Surrogate-model predictions

estimated r2SCAN+rVV10 gives NbIr(101)/ilmenite-type CaSnO$_{3}$(0001) (remark: this method failed a lab check: work of separation) a work of separation of 1.57 J/m².
estimated r2SCAN+rVV10 predicts that an Au(111)/Ti-terminated 211 MAX-type Ti$_{2}$SnC(0001) stack (remark: this method has passed no lab check, and failed one on pairs that react) has a work of separation of 3.89 J/m².